Estimates for ideal, clean interfaces

compound & method & interfacial work of separation [J m⁻²] \\
\hline
monoclinic In6S7(100)/rhombohedral SnSb2Te4(0001) interface & ML-r²SCAN+rVV10 & 0.34 \\